Machine-learning estimates, not calculations

[surrogate HSE06] HfO2 in Pca21, Be_i-Cr_i complex (remark: shallow levels aren't counted): +4/+3 level relative to the VBM = 2.78 eV